Predictions of a model fitted to DFT for possibly hypothetical materials (not calculations).

Crystal, Symmetry, System, Theory, Remark, Result
triclinic SrFeBP2O9, P-1, -, ML-r2SCAN+U, -, shear modulus 50 GPa
Ga3AlAs4, P-43m, Sm on Ga's site, ML-HSE, further charges may be stable; 4f levels left out, transition level above valence band (0/-1) 1.89 eV
Fm-3m NaCl(100) on I4/mmm Sr4P2O(101), -, -, ML-r2SCAN+rVV10, this method failed a lab check, work of separation 0.46 J/m²
triclinic Cd9AgAs3Br10, P-1, -, ML-r²SCAN, -, bulk modulus 22.7 GPa
hexagonal rhenium, P63/mmc, dilute Si solute, ML-r²SCAN, -, heat of solution from its element 0.02 eV
orthorhombic ScTi5N3, Pmn21, -, ML-r²SCAN, -, bulk modulus 187 GPa
In3Rh2Ni3, P-62m, (11-21) surface, an ML model of the study of adsorption in HSE06+D4 (starting from r2SCAN+rVV10's structures), -, adsorption energy of CO by HSE06+D4 -2.42 eV
Cu3Au(111) bonded to scheelite-type LiYF4(101), -, -, ML-r2SCAN+rVV10, this method failed a lab check, work of separation 0.42 J/m²
Ti2V3Cu3Si9Ni39, R-3m, -, ML-r²SCAN, -, predicted band gap 0.00 eV
orthorhombic NaPbF3, Pnma, -, ML-r²SCAN, without LO-TO splitting, highest zone-center phonon 382 cm-1
monoclinic Cd6Sn3Se4S8, C2/c, -, ML-r2SCAN+rVV10, -, mean lattice thermal conductivity with one isotope of each element at 300 K by the Boltzmann equation in r2SCAN 1.81 W/(m K)
hexagonal La26MgIn3, P6/mmm, -, ML-r²SCAN, -, predicted band gap 0.00 eV
GaN(000-1)/WC interface, -, -, ML-r²SCAN, -, interface energy 2.36 J/m²
(001) monoclinic Ni3PtTe8 surface, C2/m, -, ML-r2SCAN+rVV10, -, surface energy 0.36 J/m2
triclinic CuHg3CdTeS4, P1, "neutral Cu monovacancy (VCu), Cu-rich", ML-r2SCAN+rVV10, -, formation energy 1.38 eV
CsLaMo2O8, I-4, Cs vacancy, "an ML model of the study of a defect (r2SCAN, against HSE06's band edges, with one trapped carrier's self-interaction removed)", further charges may be stable, "defect's formation energy in mid-gap, under the growth that favours it 0.75 eV"
(010) monoclinic Sr3NiO4 surface, Cm, -, ML-r²SCAN, -, ionization potential 2.93 eV
KYS2, R-3m, Ba on K's site, ML-HSE, further charges may be stable, transition level above valence band (+1/0) 3.24 eV
rhombohedral Sr4In2S5, R-3m, -, ML-r²SCAN, -, mean lattice thermal conductivity with one isotope of each element at 300 K by the Boltzmann equation in r2SCAN 2.00 W/(m K)
I4/mcm CoSn2(101) on I41/amd YVO4(100), -, -, ML-r2SCAN+rVV10, this method failed a lab check, work of separation 0.51 J/m²
tetragonal ReOsAlSi2, I4mm, -, ML-HSE, -, electronic permittivity 15.8
triclinic Lu4O5, P-1, O self-interstitial (O_i), ML-DD-RSH-CAM, further charges may be stable, transition level above valence band (0/-1) 0.89 eV
CoSn2 on GaAs(001), -, -, ML-r²SCAN, -, interface energy 0.70 J/m²
amorphous Nd0.9Zr0.1O1.55 on 4H-SiC, -, -, ML-r2SCAN with hybrid band edges, a learned potential made the glass; this method failed a lab check; 4f levels left out, electron barrier -0.16 eV